| Crystal | Space group | Theory | Estimated band gap [eV] |
|---|---|---|---|
| La2S4SnGe3 | Pm | ML-DFT (r2SCAN) | 0.62 |
| KGdGeO3 | C2/m | ML-DFT (r2SCAN) | 2.52 |
| triclinic Ti$_4$Fe$_2$Mo$_5$ | P-1, #2 | ML-DFT (r2SCAN) | 0.00 |
| monoclinic FeSiO(PO$_4$) | C2/c, #15 | ML-r2SCAN+U | 3.16 |
| tetragonal Zr$_2$CuSi | P4/mbm, #127 | ML-DFT (r2SCAN) | 0.00 |
| orthorhombic CaFeMo$_{12}$O$_{35}$ | Cmmm, #65 | ML-DFT (r2SCAN) | 0.00 |
| monoclinic Y$_2$Ni$_{12}$Si$_7$ | P2/m, #10 | ML-DFT (r2SCAN) | 0.00 |
| monoclinic Cu$_2$Ag$_8$Sn | C2/m, #12 | ML-DFT (r2SCAN) | 0.00 |
| monoclinic Mg$_3$HfO$_5$ | C2/c, #15 | ML-DFT (r2SCAN) | 4.65 |
| orthorhombic Rh$_2$SnSb | Pmn2$_1$, #31 | ML-DFT (r2SCAN) | 0.00 |
| rhombohedral Ba$_6$CaZr(BO$_3$)$_6$ | R-3, #148 | ML-r2SCAN+rVV10 | 4.75 |
| Mo8O23 | P2/c | ML-r2SCAN+U | 0.00 |
| monoclinic Ta$_2$AsS$_{10}$ | C2/c, #15 | ML-DFT (r2SCAN) | 1.06 |
| monoclinic Sr$_3$Mg$_2$CdZn$_3$Sb$_6$ | C2/c, #15 | ML-DFT (r2SCAN) | 0.48 |
| La4Sc9B4Ru3Br17 | R-3 | ML-r2SCAN+rVV10 | 0.09 |
| monoclinic YAu$_6$In | C2/m, #12 | ML-DFT (r2SCAN) | 0.00 |